Estimates from a network trained on simulations for known or invented materials

Calculations on the point defect V(S)^{×} in Cs4SnGeS6 (space group Cm) (S-rich) with ML-r²SCAN+rVV10 yield a defect formation energy of 1.28 eV.

With ML-r2SCAN, we obtain for the point defect V(La)^{×} in LaAl3Te6 (space group P2) (La-rich) a defect formation energy of 6.40 eV.

With ML-r²SCAN+rVV10, we obtain for a neutral Zr vacancy in ZrS3 (space group P21/m) (Zr-rich) a defect formation energy of 8.25 eV.

With ML-r²SCAN+rVV10, we obtain for the point defect V(Ga)^{×} in GaGeTe2 (space group R-3m) (Ga-rich) a defect formation energy of -0.15 eV.